A fitted model's guesses for real and hypothetical materials.

When orthorhombic Hf2ScN (space group Pmm2) is calculated with ML-PBEsol + spin-orbit coupling, the bulk resistivity at room temperature is 47 μΩ cm.
We ran ML-r2SCAN+rVV10 on the (11-1) surface plane of monoclinic Pr4In2Bi9 (space group P2/c) and found that its specific surface energy is 0.70 J/m².
We ran ML-r2SCAN with HSE06 band edges on the point defect Ba_K in tetragonal KNaLaNbO5 (space group P4/nmm) (remark: further charges may be stable) and found that its (1+/0) charge transition level above the VBM is 4.22 eV.
We ran an ML model of a dielectric-dependent hybrid + spin-orbit coupling on the BaxSr1−xZrO3 (x = 0.5)/BaSnO3 heterojunction grown on KTa0.25Nb0.75O3(001) (remark: this method failed a lab check) and found that its E_c(BaSnO3) - E_c(Ba0.5Sr0.5ZrO3) is -2.13 eV.
When the (110) surface of LiAc2VO6 (space group P21/c) is calculated with ML-r2SCAN meta-GGA, the specific surface energy is 0.84 J/m².
We ran an ML model of the study of adsorption in HSE06+D4 (starting from r2SCAN's structures) on the (001) surface plane of tetragonal HfPd (space group P4/nmm) and found that its ΔE_ads(H2O) at the HSE06-D4 level is -0.52 eV.
We ran ML-r2SCAN meta-GGA on the (100) surface of AgBaNdTeO6 (space group F-43m) and found that its specific surface energy is 1.00 J/m².
When RbLi2LaP2 (space group P-1) is calculated with ML-r2SCAN meta-GGA, the hole effective mass is 0.93 m_0.
When Al on Ga's site in BeGaAlSe4 (space group I-4) (in the growth that favours it most) is calculated with ML-r2SCAN+rVV10 with HSE06 band edges (remark: further charges may be stable), the formation energy with the Fermi level at midgap is -0.05 eV.
We ran ML-r2SCAN+rVV10 on rhombohedral PtCu (space group R-3m) and found that its unscreened plasma frequency is 7.12 eV.
When the (001) surface plane of tetragonal Ag4Ge (space group I4/m) is calculated with ML-r2SCAN meta-GGA, the specific surface energy is 0.86 J/m².
When Cs2NaScRuF9 (space group Fm-3m) is calculated with ML-r2SCAN and HSE06, the low-frequency dielectric constant is 6.7.
We ran ML-r2SCAN meta-GGA on cubic NaCdTiNbO6 (space group F-43m) and found that its CBM effective mass is 0.60 m_0.
When monoclinic Ta5Ge3 (space group C2/c) is calculated with ML-r2SCAN meta-GGA, the unscreened plasma frequency is 2.88 eV.
We ran ML-r2SCAN meta-GGA on a dilute Sr impurity in cubic Cu (space group Fm-3m) and found that its heat of solution ΔH_sol from the pure element is 2.96 eV.
We ran ML-r2SCAN+rVV10 on monoclinic Pd2CoS3 (space group P21/m) and found that its predicted band gap E_g is 0.00 eV.
We ran ML-PBEsol + spin-orbit coupling on Zr10Sn5Bi3 (space group P63/m) and found that its bulk resistivity at room temperature is 88 μΩ cm.
We ran ML-r2SCAN meta-GGA on triclinic C32H24N6O2 (space group P-1) (remark: without LO-TO splitting) and found that its maximum zone-center phonon frequency (no LO-TO splitting) is 3280 cm⁻¹.
We ran ML-r2SCAN+rVV10 on orthorhombic SrCu2Te2 (space group Pnma) and found that its hole effective mass is 0.45 m_0.
When F-43m ZnS(100) on Imma Zn2SnO4(001) [spinel (100)] is calculated with ML-r2SCAN+rVV10 (remark: this method failed a lab check), the work of separation W_sep is 1.37 J/m².
We ran ML-r2SCAN meta-GGA on Ti on a-SiO2 (remark: a learned potential made the glass; this method failed a lab check) and found that its Φ_m,eff is 3.75 eV.
When crystalline GaCd on a-ZrO2 is calculated with ML-r2SCAN meta-GGA (remark: a learned potential made the glass), the work per unit area to separate the interface without relaxation is 0.63 J/m².
When the (0001) surface of Sr3MgO4 (space group R-3c) is calculated with ML-r2SCAN+rVV10, the ionization potential (IP) is 3.85 eV.
We ran ML-r2SCAN meta-GGA on tetragonal BaSeO4 (space group I-4) and found that its low-frequency dielectric constant is 8.3.